Values estimated by a neural network.

a (10-14)-oriented SrBi$_2$Te$_4$ surface (R-3m, rhombohedral) was studied in ML-r2SCAN+rVV10, where its ionization energy equals 4.9 eV.
a (114)-oriented Tl$_2$OCl$_4$ surface (I4/mmm, tetragonal) was studied in ML-r2SCAN, where its ionization energy equals 7.6 eV.